At the ML-r²SCAN level, Cd4Sc5 [P6_3/mcm] shows an electronic density of states at the Fermi level N(EF) of 0.8 per eV per atom.

At the ML-r²SCAN level, MoK3O3F3 [R3] shows a largest energy harvesting figure of merit e31,f²/ε of 0.8 GPa.